# Surrogate-model predictions (not first-principles results)

When amorphous Al31.6La8.4O60 is calculated with ML-r2SCAN+rVV10 (remark: a learned potential made the glass), the elastic modulus (E) is 120 GPa.
We ran ML-r2SCAN+U on Cr4GeIrNd2O18 in Pba2 (at 300 kelvin) and found that its κ_lat without phonon-isotope scattering is 1.67 W/mK.
When the point defect V_O in Ba2I2O8Ru3Sb2 in P4/mnc is calculated with ML-r2SCAN with HSE06 band edges (remark: further charges may be stable), the transition level ε(0/-1) measured from the VBM is 0.89 eV.
When amorphous SiO2/HfO2 with an oxide layer of 75% Ge and 25% Pa is calculated with ML-DFT-r2SCAN (remark: a learned potential made the glass; this method failed a lab check; the HfO2 is largely crystalline), the V_th shift is -0.129 V.